# Estimates from a network trained on simulations for possibly hypothetical materials

- Ta(111)/monolayer PdS2 junction: ML-r²SCAN+rVV10 with HSE06 band edges (remark: this method failed a lab check) n-type SBH 1.42 eV
- trigonal Cr2S3(0001) [P-3]: ML-r²SCAN surface energy γ 0.82 J m-2
- rhombohedral BaHf2N(21-37) [R-3m]: ML-r²SCAN work function 2.59 eV
- orthorhombic Au5Sb3 [Pmmm]: ML-rev-vdW-DF2 predicted E_gap 0.00 eV